{"compound": "indium antimonide (110) [F-43m]/bismuth oxyselenide (101) [I4/mmm] heterointerface", "method": "ML-r²SCAN+rVV10 with HSE06 band edges", "valence band offset E_v(film) − E_v(substrate) [eV]": 1.13}
{"compound": "potassium sulfide (111) [Fm-3m]/potassium magnesium hydride (100) [Pm-3m] heterointerface, fit 3", "method": "ML-r²SCAN+rVV10 with HSE06 band edges", "valence band offset E_v(film) − E_v(substrate) [eV]": -0.10}